Approximate values from a learned model for materials that may not exist:

Calculations on the (112̄1) surface of ScOs₂B₆ (space group P6/mmm, #191) with ML-r2SCAN yield a WF of 4.71 eV.